Estimates from a network trained on simulations for possibly hypothetical materials:

With ML-r2SCAN+rVV10, we obtain for Rh(111) on Ru-ended RuSi(111) (caesium chloride structure) (remark: this method failed a lab check) an ideal work of separation (W_sep) of 4.3 J/m².
With ML-r2SCAN with HSE06 band edges, we obtain for a nitrogen substitutional on oxygen in monoclinic Al7 Mn1 Nb7 O32 W1 (Pm) (in the growth that favours it most) (remark: further charges may be stable) a defect formation energy with EF halfway between the VBM and CBM of 2.1 eV.
With ML-r2SCAN+rVV10 with HSE06 band edges, we obtain for the TiSi₂ (010) [Cmcm]/GaN (100) [F4̄3m] contact, coincidence cell 3 (remark: this method failed a lab check) an electron injection barrier of 0.9 eV.
With an ML model of the study of adsorption in HSE06+D4 (starting from r2SCAN's structures), we obtain for the (100) facet of orthorhombic Ba3 Ge2 In2 (Immm) a HSE06-D4 Ead of S of -2.6 eV.
Calculations on the In₀.₂₅Al₀.₁₂₅Ga₀.₆₂₅As/InSb₀.₁₂₅As₀.₈₇₅ interface on InP(110) with ML-HSE06+SOC (remark: this method failed a lab check) yield a valence band step from InAs₀.₈₇₅Sb₀.₁₂₅ to In₀.₂₅Al₀.₁₂₅Ga₀.₆₂₅As of -0.4 eV.
Calculations on the C (111) [Fd3̄m]/BaZrO₃ (100) [Pm3̄m] heterojunction, coincidence cell 3 with ML-r2SCAN+rVV10 with HSE06 band edges yield a valence band step from BaZrO₃ to C of 1.3 eV.
With ML-DFT-r2SCAN, we obtain for monoclinic Co5 Hf6 Rh1 (C2/m) a B0 of 157 GPa.
With ML-r2SCAN+rVV10, we obtain for the (101̄0) facet of trigonal Hg3 S1 Te2 (P3m1) a workfunction of 5.1 eV.
Calculations on the dilute limit of Si doping in cubic platinum (Fm3̄m) with ML-DFT-r2SCAN yield a ΔH_sol (elemental solute reference) of -1.4 eV.
Calculations on a vacancy on the vanadium sublattice in orthorhombic Ag3 O2 S2 V1 (Cmm2) with ML-DFT-HSE06 (remark: further charges may be stable) yield a (+1/0) defect level above the top of the valence band of 0.8 eV.
With ML-r2SCAN+rVV10 with HSE06 band edges, we obtain for the SrO₂ (001) [I4/mmm]/ZnSe (110) [F4̄3m] heterojunction a valence band step from ZnSe to SrO₂ of -0.2 eV.
Calculations on CaWAlGe (F-43m) with ML-DFT-r2SCAN yield an unscreened plasma frequency of 4.5 eV.